TbCoGe (terbium cobalt germanide) [Pnma, #62], V_{Co}^{0}, under cobalt-rich conditions
functional: ML-r²SCAN
formation energy: 0.6 eV

AgVPrCs2PS5 [P21, #4], (100) surface plane
functional: ML-r²SCAN
remark: 4f levels left out
ionization energy: 3.3 eV

MgH2F6 [C2/c, #15]
functional: ML-HSE
estimated band gap: 6.5 eV

Lu4Er4Ho3Y4AcO24 [P-1, #2]
functional: ML-r²SCAN
bulk modulus: 160 GPa

tantalum titanium lead oxide glass (Ti/(Ta+Ti+Pb) = 0.33, Pb/(Ta+Ti+Pb) = 0.12)
functional: ML-r²SCAN with HSE06's shift
remark: a learned potential made the glass; this method failed a lab check
estimated Tauc gap: 4.2 eV

Rh2O (rhodium oxide) [P4/nmm, #129]
functional: ML-r²SCAN
estimated band gap: 0.0 eV

S-Sb-Si glass (15 at.% Sb and 11 at.% Si, balance S)
functional: ML-r²SCAN+D3
remark: a learned potential made the glass
formation energy: -0.2 eV/atom

Mg5ZrAu4 intermetallic [P4/mmm, #123]
functional: ML-r²SCAN
phonon-limited resistivity at 300 K: 14 μΩ cm

CaAu6Zn intermetallic [P4/mmm, #123], (111) surface plane
functional: an ML model of the study of adsorption in HSE06+D4 (starting from r²SCAN's structures)
adsorption energy of O by HSE06+D4: 1.0 eV

Zr2Se3 (zirconium selenide) [R-3, #148]
functional: ML-r²SCAN+rVV10
shear modulus: 45 GPa

Co(OH)2 homobilayer
functional: ML-r²SCAN+rVV10
remark: this method failed a lab check
work of separation: 0.62 J/m²

ZrTe (zirconium telluride) [Fm-3m, #225], (100) surface plane
functional: ML-RPBE
adsorption energy of HCOO by RPBE: -2.0 eV